Estimated by a model fitted to DFT

{"compound": "CaF2", "space_group": "Fm-3m", "system": "In at a Ca site beside a Ga_Ca substitution", "method": "ML-estimated HSE06", "remark": "shallow levels aren't counted", "position of the 0/-2 level above the VBM [eV]": 7.98}
{"compound": "crystalline InGaZnO4, with Ga and Zn ordered in rows", "system": "Bi interstitial carrying total charge +3", "method": "surrogate r2SCAN", "rate-limiting migration barrier [eV]": 1.52}
{"compound": "tetragonal SrTiO3", "space_group": "I4/mcm", "system": "interstitial N atom paired with the Mo-on-Sr substitution at nearest-neighbour distance", "method": "ML-estimated HSE06", "remark": "shallow levels aren't counted", "ε(+4/+3) referenced to the valence band edge [eV]": 1.53}
{"compound": "rutile GeO2", "system": "Fe_Ge-V_Ge pair [-3]", "method": "ML-estimated r2SCAN", "energy barrier for diffusion (excluding formation) [eV]": 2.83}